Machine-learning estimates for real and hypothetical materials (not simulated directly):

| Crystal | Symmetry | System | Method | Remark | Result |
|---|---|---|---|---|---|
| Pd(110)/1L-PbI2 contact | - | - | ML-r2SCAN+rVV10 with HSE06 band edges | this method failed a lab check | n-type barrier height 0.88 eV |
| monoclinic K23PaVBi9O29 (010) surface | Cm, monoclinic | from the bulk band edges | ML-HSE06 | - | IP 3.22 eV |
| Ga0.58Si0.28Ge0.14 glass | - | - | ML-r2SCAN+D3 | a learned potential made the glass | ΔE_form -0.42 eV per atom |
| tetragonal Ta-W-Re compound Ta2WRe | P4/mmm, tetragonal | - | ML-r2SCAN | - | estimated electronic band gap 0.00 eV |
| trigonal Ca7Hf4Th28BeN32 | P-3m1, trigonal | - | ML-r2SCAN | - | resistivity ρ at 300 K 43.5 uOhm cm |
| amorphous N0.6Y0.4O1.5 on GaN | - | - | ML-r2SCAN with hybrid band edges | a learned potential made the glass; this method failed a lab check | CBO (N0.6Y0.4O1.5 minus GaN) 1.71 eV |
| Ti13CoMoC3 | C2 | - | ML-r2SCAN | - | resistivity ρ at 300 K 202 uOhm cm |
| Al0.1875Ga0.8125As0.5625Sb0.4375/AlAs1−xSbx (x = 0.4375) grown on InP(001) | - | - | ML-HSE06+SOC | this method failed a lab check | conduction band offset Ec(AlAs0.5625Sb0.4375) − Ec(Al0.1875Ga0.8125As0.5625Sb0.4375) 0.22 eV |
| monoclinic BaSrLuBiO6 | P21, monoclinic | - | ML-r2SCAN | - | estimated electronic band gap 2.47 eV |
| KPO3 | P21/c | Ba on K's site, in the growth that favours it most | ML-r2SCAN with HSE06 band edges | further charges may be stable | midgap formation energy 0.05 eV |
| monoclinic NaSmP4O12 (011) surface | P21/c, monoclinic | - | ML-PBEsol | - | surface formation energy 0.59 J m-2 |
| orthorhombic HfO(C2O4) | Pnma, orthorhombic | O antisite on the Hf site | ML-HSE06 | further charges may be stable | ε(0/1-) − Ev 2.03 eV |
| monoclinic VCr4As3Se (001) surface | C2/m, monoclinic | - | ML-RPBE | - | ΔE_O (RPBE) 0.14 eV |
| CuAu(101) on Sr-terminated SrVO3(001) (cubic perovskite structure) | - | - | ML-r2SCAN+rVV10 | this method failed a lab check | work of separation 1.07 J m-2 |
| film of ZnSe(110) on BaZrO3(110) | - | - | ML-r2SCAN+rVV10 with HSE06 band edges | - | valence band offset Ev(ZnSe) − Ev(BaZrO3) 2.35 eV |
| rhombohedral K3WO3F3 (5-4-13) surface | R3, rhombohedral | - | ML-r2SCAN | - | surface formation energy 0.31 J m-2 |
| Si0.34375Ge0.65625/AlAs0.9375Sb0.0625 on Si(001) | - | - | ML-HSE06+SOC | this method failed a lab check | valence band offset Ev(Si0.34375Ge0.65625) − Ev(AlAs0.9375Sb0.0625) 0.67 eV |
| Sn2MoO6 | P42/mnm | - | ML-r2SCAN+U | - | estimated electronic band gap 1.47 eV |
| tetragonal strontium gallium niobium oxide (Sr2GaNbO6) | I4/m, tetragonal | Sr-site Ce | ML-r2SCAN with HSE06 band edges | further charges may be stable | ε(1+/0) − Ev 4.40 eV |
| triclinic aluminum vanadium oxide (AlVO4) | P-1, triclinic | vanadium-site Cr | ML-r2SCAN with HSE06 band edges | further charges may be stable | ε(1+/0) − Ev 2.45 eV |
| cubic La-Cu compound LaCu5 (100) surface | F-43m, cubic | - | ML-r2SCAN | - | work function Φ 3.54 eV |
| orthorhombic calcium hafnium iodide (CaHf2I3) | Pnma, orthorhombic | (010)-oriented surface | ML-RPBE | - | ΔE_H (RPBE) -0.23 eV |
| GaP/GaAs on GaAs(001) | - | - | ML-HSE06+SOC | this method failed a lab check | valence band offset Ev(GaP) − Ev(GaAs) -0.28 eV |
| trigonal V2TeS2 (0001) surface | P-3m1, trigonal | - | ML-r2SCAN | - | surface formation energy 0.09 J m-2 |
| PtGa2 in contact with Si(111), with Y segregation | - | - | ML-r2SCAN with HSE06 band edges | this method failed a lab check | n-type barrier height 0.55 eV |
| HoTl(110)/NaBr(100) stack | - | - | ML-r2SCAN+rVV10 with HSE06 band edges | this method failed a lab check; 4f levels left out | n-type barrier height 0.91 eV |
| amorphous Zr72Ti13Te9Ta6 oxide | - | - | ML-r2SCAN+rVV10 | a learned potential made the glass | mass density (ρ) 5.51 g/cc |
| Hf0.44Zr0.31Ti0.25O2 glass | - | - | ML-r2SCAN with HSE06's shift | a learned potential made the glass; this method failed a lab check | estimated E_Tauc 4.36 eV |
| trigonal C2Y6N | P-3m1, trigonal | - | ML-r2SCAN | - | shear modulus of elasticity 32.6 GPa |
| amorphous Mg55Al31Ta14 oxide | - | - | ML-r2SCAN with HSE06's shift | a learned potential made the glass; this method failed a lab check | estimated E_Tauc 5.20 eV |
| SrZrxHf1−xO3 (x = 0.25)/YLuO3 grown on SrZrO3(001) | - | - | an ML model of a dielectric-dependent hybrid+SOC | this method failed a lab check | valence band offset Ev(SrZr0.25Hf0.75O3) − Ev(YLuO3) -0.89 eV |
| Re(0001)/RbLaSe2(10-14) stack | - | - | ML-r2SCAN+rVV10 with HSE06 band edges | this method failed a lab check | n-type barrier height 0.56 eV |